Estimated by a model fitted to DFT

{"compound": "theta-Al2O3", "space_group": "C2/m", "system": "v_Al–Li_Al complex", "method": "surrogate HSE06", "binding energy E_b for Li_Al (q = 0) + v_Al (q = 0) ⇌ (Li_Al–v_Al) (q = 0) (> 0 is attractive) [eV]": 1.05}
{"compound": "monoclinic HfO2", "space_group": "P2_1/c", "system": "Li_i–W_Hf complex", "method": "surrogate HSE06", "binding energy E_b for Fermi level at the host's own trapped hole's level (> 0 is attractive) [eV]": -0.2}
{"compound": "wurtzite AlN", "space_group": "P63mc", "system": "B on Al's site next to interstitial Cr", "method": "ML-estimated HSE06", "binding energy E_b for B_Al (q = 0) + Cr_i (q = 0) ⇌ (B_Al–Cr_i) (q = 0) (> 0 is attractive) [eV]": 1.26}
{"compound": "GaAs", "system": "Te_As–Ca_Ga complex", "method": "ML-predicted HSE06", "binding energy E_b for neutral pair from neutral constituents (> 0 is attractive) [eV]": 1.78}
{"compound": "bixbyite In2O3", "space_group": "Ia-3", "system": "N_i–F_O complex", "method": "ML-estimated HSE06", "binding energy E_b for neutral pair from neutral constituents (> 0 is attractive) [eV]": 1.25}
{"compound": "4H-SiC", "space_group": "P63mc", "system": "S on C's site next to interstitial vanadium (V, which isn't a vacancy)", "method": "estimated HSE06", "binding energy E_b for neutral pair from neutral constituents (> 0 is attractive) [eV]": 1.31}
{"compound": "alpha-quartz SiO2", "space_group": "P3_221", "system": "Se_O–Hf_Si complex", "method": "surrogate HSE06", "binding energy E_b for neutral pair from neutral constituents (> 0 is attractive) [eV]": 0.08}
{"compound": "zinc-blende InP", "space_group": "F-43m", "system": "P on In's site next to W on In's site", "method": "surrogate HSE06", "binding energy E_b for n-type limit, E_F = E_c (> 0 is attractive) [eV]": 0.64}
{"compound": "C", "space_group": "Fd-3m", "system": "Li_i–Sn_C complex", "method": "ML-estimated HSE06", "binding energy E_b for n-type limit, E_F = E_c (> 0 is attractive) [eV]": 2.39}
{"compound": "Ge", "system": "Zn_Ge–Bi_Ge complex", "method": "surrogate HSE06", "binding energy E_b for neutral pair from neutral constituents (> 0 is attractive) [eV]": 1.55}
{"compound": "h-BN", "space_group": "P63/mmc", "system": "Si on B's site next to interstitial Be", "method": "ML-HSE06", "binding energy E_b for Si_B (q = -1) + Be_i (q = 0) ⇌ (Si_B–Be_i) (q = -1) (> 0 is attractive) [eV]": 1.1}
{"compound": "InGaZnO4", "space_group": "P2/m", "system": "Sn_Zn–Be_Zn complex, an ordered alloy", "method": "ML-HSE06", "binding energy E_b for E_F = E_v + E_g/2 (> 0 is attractive) [eV]": 0.16}
{"compound": "anatase TiO2", "system": "Cl_i–Li_Ti complex", "method": "surrogate HSE06", "binding energy E_b for Li_Ti (q = 0) + Cl_i (q = +1) ⇌ (Li_Ti–Cl_i) (q = +1) (> 0 is attractive) [eV]": 1.13}
{"compound": "Si", "system": "Mn_i–H_i complex", "method": "ML-estimated HSE06", "binding energy E_b for neutral pair from neutral constituents (> 0 is attractive) [eV]": 2.22}
{"compound": "monoclinic ZrO2", "space_group": "P2_1/c", "system": "N_O–In_Zr complex", "method": "ML-estimated HSE06", "binding energy E_b for neutral pair from neutral constituents (> 0 is attractive) [eV]": 1.95}
{"compound": "zinc-blende Si0.5Ge0.5", "system": "Ni_Ge–Ga_Si complex, an ordered alloy", "method": "estimated HSE06", "binding energy E_b for Ga_Si (q = -1) + Ni_Ge (q = 0) ⇌ (Ga_Si–Ni_Ge) (q = -1) (> 0 is attractive) [eV]": 0.3}
{"compound": "rutile SnO2", "space_group": "P42/mnm", "system": "Mn on Sn's site next to Nb on Sn's site", "method": "surrogate HSE06", "binding energy E_b for Mn_Sn (q = 0) + Nb_Sn (q = +1) ⇌ (Mn_Sn–Nb_Sn) (q = +1) (> 0 is attractive) [eV]": 0.24}
{"compound": "cubic Y2O3", "space_group": "Ia-3", "system": "Mg_Y–Ca_Y complex", "method": "estimated HSE06", "binding energy E_b for Ca_Y (q = -1) + Mg_Y (q = 0) ⇌ (Ca_Y–Mg_Y) (q = -1) (> 0 is attractive) [eV]": 0.23}
{"compound": "beta-Ga2O3", "system": "Na_i–v_O complex", "method": "surrogate HSE06", "binding energy E_b for v_O (q = +2) + Na_i (q = +1) ⇌ (v_O–Na_i) (q = +3) (> 0 is attractive) [eV]": -0.53}
{"compound": "wurtzite ZnO", "space_group": "P63mc", "system": "Se on O's site next to Si on Zn's site", "method": "ML-estimated HSE06", "binding energy E_b for E_F = E_v + E_g/2 (> 0 is attractive) [eV]": -0.31}
{"compound": "ordered Hf0.5Zr0.5O2", "space_group": "Pc", "system": "W_Hf–Mn_Hf complex, an ordered alloy", "method": "ML-estimated HSE06", "binding energy E_b for Mn_Hf (q = 0) + W_Hf (q = +2) ⇌ (Mn_Hf–W_Hf) (q = +2) (> 0 is attractive) [eV]": 0.18}
{"compound": "rhombohedral LaAlO3", "space_group": "R-3c", "system": "Mg on La's site next to interstitial H", "method": "surrogate HSE06", "binding energy E_b for Mg_La (q = -1) + H_i (q = -1) ⇌ (Mg_La–H_i) (q = -2) (> 0 is attractive) [eV]": 0.13}
{"compound": "wurtzite GaN", "space_group": "P63mc", "system": "Ca on Ga's site next to Si on N's site", "method": "ML-HSE06", "binding energy E_b for n-type limit, E_F = E_c (> 0 is attractive) [eV]": -0.91}